Approximate values from a learned model for real and hypothetical materials:

ML-r²SCAN+U gives the (101) surface plane of Sr2GaMoO6 (strontium gallium molybdenum oxide) (space group I4/mmm) (from the bulk band edges) an E_vac − E_VBM of 4.1 eV. ML-r²SCAN+rVV10 predicts that the (111) surface of Cu2Cd3Cl8 (space group C2/m) (from the bulk band edges) has an E_vac − E_VBM of 5.9 eV. ML-r²SCAN+rVV10 gives Sc2Na4P2Se9(120) (space group P-1) (from the bulk band edges) an E_vac − E_VBM of 5.4 eV. ML-r²SCAN+U gives the (100) surface plane of HgNb2O6 (mercury niobium oxide) (space group P4_2/mnm) (from the bulk band edges) an E_vac − E_VBM of 7.7 eV. ML-HSE06 predicts that the (001) surface plane of barium indium tantalate (Ba2InTaO6) (space group P2_1/c) (from the bulk band edges) has an E_vac − E_VBM of 5.5 eV. ML-HSE06 gives Zn3Y3Gd5SO14(001) (space group Pm) (from the bulk band edges) an E_vac − E_VBM of 5.4 eV. ML-r2SCAN predicts that the (001) surface plane of yttrium tantalate (YTaO4) (space group P2/c) (from the bulk band edges) has an E_vac − E_VBM of 7.9 eV. ML-r2SCAN gives Fe2O2F3(100) (space group C2/c) (from the bulk band edges) an E_vac − E_VBM of 7.6 eV. ML-HSE06 predicts that ZnCdGe2O6(110) (space group C2/c) (from the bulk band edges) has an E_vac − E_VBM of 8.4 eV. ML-r2SCAN predicts that La2As4O9(001) (space group P-1) (from the bulk band edges) has an E_vac − E_VBM of 5.9 eV. ML-r2SCAN gives the (100) surface plane of Ba3ZrNb4O15 (barium zirconium niobium oxide) (space group P4bm) (from the bulk band edges) an E_vac − E_VBM of 5.7 eV. ML-r²SCAN+U predicts that Ca2MnP2O8(100) (space group P2_1/c) (from the bulk band edges) has an E_vac − E_VBM of 6.1 eV. ML-r2SCAN gives the (10-1) surface of Ca2Cu(OH)6 (space group P21/c) (from the bulk band edges) an E_vac − E_VBM of 4.5 eV. ML-r2SCAN predicts that the (01-12) surface plane of scandium(III) sulfide (Sc2S3) (space group R-3c) (from the bulk band edges) has an E_vac − E_VBM of 6.0 eV. ML-r2SCAN predicts that the (0001) surface plane of BaTiV2O8 (barium titanium vanadium oxide) (space group P-3m1) (from the bulk band edges) has an E_vac − E_VBM of 5.6 eV. ML-HSE06 predicts that the (100) surface of Th2MoO5 (space group I4/m) (from the bulk band edges) has an E_vac − E_VBM of 3.7 eV.